# Learned estimates of DFT results for known or invented materials (not simulated directly)

Task: estimate the ML-DFT-PBEsol result for a MgSi2(001) slab [Cmcm].
Answer: electron work function 4.1 eV

Q: What does ML-r2SCAN with HSE06 band edges give for an As_B center in AsBCaO4 [Ccc2] (remark: further charges may be stable)?
A: The trap level E_t − E_v (+/0) is 1.7 eV.

Task: estimate the ML-DFT (r2SCAN) result for the (110) surface of GaAl2CrS6 [C2/c].
Answer: γ_surf 0.5 J m⁻²

Task: estimate the ML-DFT (r2SCAN) result for a BaLi2Pb3(11-21) slab [P6/mmm].
Answer: electron work function 3.5 eV

Task: estimate the ML-r2SCAN+rVV10 result for Fe17Nb2Zn8 [P-3m1].
Answer: predicted bandgap energy 0.0 eV

Task: estimate the ML-r2SCAN+rVV10 result for Ag6Au3BiN24P5 [P2_1/c].
Answer: bulk modulus B_0 89 GPa

Task: estimate the ML-r2SCAN+rVV10 result for amorphous Hf39Al35Ta16Sc10 oxide (remark: a learned potential made the glass).
Answer: material density 7.0 g/cm3

Task: estimate the ML-B3LYP result for CuO7S2 [P-1].
Answer: static relative permittivity 5.2

Q: What does ML-hybrid DFT (HSE06) give for Ba4Nb2O12Te [R3m]?
A: The electronic contribution to the dielectric constant is 4.2.

Q: What does ML-DFT (r2SCAN) give for a stack with a mixed oxide of carbon (75%) and gadolinium (25%) between amorphous SiO2 and amorphous HfO2 (remark: a learned potential made the glass; this method failed a lab check; the HfO2 is largely crystalline)?
A: The ΔVt is -0.56 V.

Task: estimate the ML-r2SCAN+rVV10 with HSE06 band edges result for a tetragonal La2BiO2(101) contact on orthorhombic BiGaO3(001), lattice match 2 (remark: this method failed a lab check).
Answer: electron barrier height 0.2 eV

Task: estimate the ML-DFT (r2SCAN) result for Ba2Al2Sn2P [C2/m].
Answer: plasma frequency ω_p 3.0 eV

Task: estimate the ML-r2SCAN+rVV10 with HSE06 band edges result for a hexagonal Ti3AlC2(0001) contact on trigonal BiPO4(10-10) (remark: this method failed a lab check).
Answer: electron barrier height 2.0 eV

Task: estimate the ML-r2SCAN+rVV10 result for P4/mbm Ta3B2(100) on P21/c La2Si2O7(001) (remark: this method failed a lab check).
Answer: work of separation per unit area 2.0 J m⁻²

Q: What does ML-r2SCAN with HSE06 band edges give for a Te_As center in GaAs (gallium(III) arsenide) [P6_3mc] (growth conditions giving the lowest defect formation energy) (remark: further charges may be stable)?
A: The defect formation energy with E_F halfway between the VBM and CBM is 0.5 eV.

Q: What does ML-DFT (r2SCAN) give for C2MgMo2Ti [P6_3/mmc]?
A: The ρ(300 K) is 50 μΩ·cm.

Task: estimate the ML-DFT (r2SCAN) result for an Ag2AlZn(001) slab [Pmm2].
Answer: electron work function 4.3 eV

Task: estimate the ML-hybrid DFT (HSE06) result for Ge3O5 [P2/c].
Answer: predicted bandgap energy 3.6 eV

Q: What does ML-DFT (r2SCAN) give for La4AuAl12 [Im-3m]?
A: The bulk modulus B_0 is 75 GPa.

Q: What does ML-r2SCAN+rVV10 give for a film of orthorhombic InBr(010) on orthorhombic PbZrO3(011) (remark: this method failed a lab check)?
A: The work of separation per unit area is 0.6 J m⁻².

Q: What does ML-DFT (r2SCAN) give for F2Mg3Sn [Cmcm]?
A: The electron effective mass m* is 0.3 m_0.

Task: estimate the ML-DFT-PBEsol result for the (010) surface of SrZnSnSe4 [Pnnm].
Answer: VBM depth below vacuum 4.8 eV

Q: What does ML-DFT (r2SCAN) give for Zr2Rh2BiAs [Pm]?
A: The bulk modulus B_0 is 144 GPa.

Q: What does ML-r2SCAN with HSE06 band edges give for a Ra_i center in GeO4Ra2 [Pna2_1] (growth conditions giving the lowest defect formation energy) (remark: further charges may be stable)?
A: The defect formation energy with E_F halfway between the VBM and CBM is 2.6 eV.

Q: What does an ML model of a learned potential give for melt-quenched amorphous Si0.77Y0.23O1.06N0.55?
A: The mass density ρ_m is 3.3 g/cm3.

Q: What does ML-DFT-PBEsol give for a NSn2Ti2(10-13) slab [P-3m1]?
A: The electron work function is 4.1 eV.

Q: What does ML-DFT-PBEsol give for B8V3W3 [Pmm2]?
A: The ρ(300 K) is 13 μΩ·cm.

Q: What does ML-DFT (r2SCAN) give for a-Co85Fe11P4 (remark: a learned potential made the glass; the modulus is about 15% above a fully relaxed glass's)?
A: The tensile modulus is 157 GPa.

Q: What does ML-DFT (r2SCAN) give for Ba3V on amorphous ZrO2 (remark: a learned potential made the glass; this method failed a lab check)?
A: The Φ_m,eff is 3.5 eV.

Q: What does ML-r2SCAN+U give for an Au2InO4Rh(10-14) slab [R-3m]?
A: The VBM depth below vacuum is 5.1 eV.

Q: What does ML-DFT (r2SCAN) give for RbAsSe2 [I-42d]?
A: The r2SCAN high-frequency relative permittivity is 5.2.

Task: estimate the ML-r2SCAN+rVV10 with HSE06 band edges result for a cubic ScSb(100) contact on SiO2(001) (I-42d) (remark: this method failed a lab check).
Answer: electron barrier height 3.0 eV